Rough figures, taken from calculations and perturbed at random

A pair made of Te at the As position and a vacancy on the Al sublattice in AlAs was studied in approximate hybrid DFT (HSE06) (remark: v_Al can rearrange into a lower defect), where its pair binding energy (positive means attraction) for Te_As^{+} + V_Al^{2-} -> (Te_As–V_Al)^{-} equals 1.31 eV.

Within approximate hybrid DFT (HSE06), a pair made of B at the C position and Cl at the C position in 4H-SiC is found to have a charge-state transition level (2−/−) under the CBM of 0.37 eV.

N on O's site in HfSiO4 in I41/amd was studied in approximate hybrid DFT (HSE06), where its charge-state transition level (+/2+) referenced to the VBM equals 1.3 eV.

Cl on O's site in Cu2O in Pn-3m was studied in approximate hybrid DFT (HSE06) (remark: the host may rearrange around Cl_O(-1)), where its charge-state transition level (−/+) referenced to the VBM equals 1.65 eV.

Within approximate hybrid DFT (HSE06), a pair made of C at the N position and interstitial H in β-Si3N4 is found to have a pair binding energy (positive means attraction) for C_N^{-} + H_i^{-} -> (C_N–H_i)^{2-} of -0.66 eV.

C on O's site next to Ga on Al's site in α-Al2O3 in R-3c was studied in approximate hybrid DFT (HSE06) (remark: C_O–Ga_Al(+6) may not be converged; C_O–Ga_Al(+4) may not be converged), where its charge-state transition level (4+/6+) under the CBM equals 7.13 eV.

Within approximate hybrid DFT (HSE06), a pair made of Se on a lattice site and interstitial H in Si is found to have a charge-state transition level (0/+) referenced to the VBM of 0.82 eV.

A vacancy of O next to interstitial H in monoclinic HfO2 in P21/c was studied in approximate hybrid DFT (HSE06), where its pair binding energy (positive means attraction) for V_O^{2+} + H_i^{+} -> (V_O–H_i)^{3+} equals -0.19 eV.

Within approximate hybrid DFT (HSE06), O on N's site next to Y on Al's site in wurtzite AlN in P63mc is found to have a pair binding energy (positive means attraction) for neutral defects of 0.53 eV.

Within approximate hybrid DFT (HSE06), B on N's site next to B on N's site in h-BN in P63/mmc is found to have a charge-state transition level (2−/−) referenced to the VBM of 5.66 eV.

Within approximate hybrid DFT (HSE06), a pair made of Ca at the Ga position and a vacancy on the Ga sublattice in beta-Ga2O3 (remark: Ca_Ga–v_Ga(0) can rearrange into a lower defect; Ca_Ga–v_Ga can rearrange into a lower defect) is found to have a charge-state transition level (−/0) referenced to the VBM of 1.59 eV.

A pair made of Ge at the Ga position and Li at the Ga position in GaN was studied in approximate hybrid DFT (HSE06), where its charge-state transition level (−/0) referenced to the VBM equals 0.92 eV.